Machine-learning estimates, not calculations

ML-predicted HSE06 run on o-HfO2 (Pca21), substitutional Sc on the Hf site paired with one F atom in an interstitial position at nearest-neighbour distance finished: binding energy, neutral complex from neutral partners = 0.97 eV
surrogate HSE06 run on cuprite Cu2O, Al on Cu's site next to O on Cu's site finished: defect-pair binding energy for Al_Cu(+1) + O_Cu(-1) → Al_Cu–O_Cu(0) = 1.38 eV
estimated HSE06 run on hafnon (HfSiO4), Mg on Si's site next to W on Si's site finished: fixed-charge binding energy (q = +1) = 0.88 eV
ML-HSE06 run on cubic Y2O3 (Ia-3), Ca on Y's site next to Mo on Y's site (remark: shallow levels aren't counted) finished: (0/-1) level measured from the valence band maximum = 4.25 eV
estimated HSE06 run on diamond (C), Si_C-Li_i pair (remark: shallow levels aren't counted) finished: thermodynamic charge transition level (+1/0) from the valence band = 4.32 eV
ML-estimated HSE06 run on wurtzite GaN, nearest-neighbour configuration of the Ta_Ga substitutional defect and O occupying one N site finished: binding energy (Fermi level at the conduction band's bottom) = 0.28 eV
surrogate HSE06 run on 4H-SiC (P63mc), nearest-neighbour configuration of one N atom in an interstitial position and substitutional Ga on the Si site finished: binding energy for Ga_Si(-1) + N_i(0) → Ga_Si–N_i(-1) = 0.07 eV
ML-estimated HSE06 run on CuAu-type InGaAs2, complex of a Fe atom occupying an In site and Mo replacing a Ga atom, an ordered alloy (remark: shallow levels aren't counted) finished: (+1/0) level measured from the valence band maximum = 0.12 eV
ML-predicted HSE06 run on wurtzite AlN (P63mc), 1NN complex of one Mn atom in place of a host Al atom with the Ga-on-Al substitution finished: energy lowering upon pairing, Ga_Al(0) + Mn_Al(+1) → Ga_Al–Mn_Al(+1) = 0.02 eV
surrogate HSE06 run on beta-Ga2O3, Zn-on-Ga substitution with one Nb atom in place of a host Ga atom as its nearest neighbour (remark: shallow levels aren't counted) finished: thermodynamic charge transition level (+1/0) from the valence band = 3.27 eV
ML-estimated HSE06 run on monoclinic ZrO2, complex of Ge substituting for Zr and a Cu interstitial finished: energy lowering upon pairing, Ge_Zr(-2) + Cu_i(-1) → Ge_Zr–Cu_i(-3) = 0.3 eV
ML-r2SCAN run on WC-type TaN, vacancy-assisted Co on N sites (with V_N) finished: migration enthalpy = 4.7 eV
surrogate HSE06 run on zinc-blende GaP, one P atom in an interstitial position next to a vacancy on the Ga sublattice finished: energy released by the reaction v_Ga(-1) + P_i(+1) → v_Ga–P_i(0) = 3 eV
ML-predicted r2SCAN run on WS2 (P63/mmc), interstitial As atoms with charge +3, bulk 2H finished: hopping barrier for long-range diffusion = 1.57 eV
surrogate HSE06 run on α-Al2O3, B substituting for Al in the first coordination shell of one Y atom in place of a host Al atom finished: complex binding energy, B_Al(0) + Y_Al(0) → B_Al–Y_Al(0) = 0.43 eV
ML-estimated HSE06 run on GeO2 (P3121), migration of interstitial N, α-quartz, charge -3 finished: kinetic barrier to long-range diffusion = 1.59 eV
surrogate HSE06 run on ZrSiO4 (I41/amd), Be occupying one Si site next to one La atom in place of a host Si atom (remark: shallow levels aren't counted) finished: transition level above valence band (+1/0) = 1.02 eV
surrogate HSE06 run on rhombohedral LaAlO3, +3 state of Au interstitial finished: energy barrier for diffusion (excluding formation) = 2.14 eV
surrogate HSE06 run on α-quartz SiO2, As on Si's site next to interstitial Na (remark: shallow levels aren't counted) finished: thermodynamic +2/+1 level above the valence band = 2.86 eV
ML-estimated HSE06 run on CaF2 (Fm-3m), As atom occupying a Ca site paired with a P_Ca substitution finished: binding energy of the complex formed via As_Ca(+1) + P_Ca(+1) → As_Ca–P_Ca(+2) = 0.93 eV
ML-predicted HSE06 run on Hf0.5Zr0.5O2 in hafnia's polar orthorhombic form, with Hf and Zr in alternate (001) planes, F_i defect in the first coordination shell of substitutional Sc on the Hf site finished: binding energy (Fermi level at the conduction band's bottom) = 0.03 eV
surrogate HSE06 run on anatase (TiO2), one Cl atom in an interstitial position with a vacancy left by a missing Ti atom as its nearest neighbour finished: binding energy with pair and constituents neutral = 2.24 eV
ML-HSE06 run on beta-Si3N4 (P63/m), La_Si-H_i pair finished: fixed-charge binding energy for La_Si(0) + H_i(+1) → La_Si–H_i(+1) = 0.87 eV
surrogate HSE06 run on bulk hexagonal BN, nearest-neighbour configuration of a single Cr interstitial and the F_N substitutional defect finished: binding energy (Fermi level at the conduction band's bottom) = 3.14 eV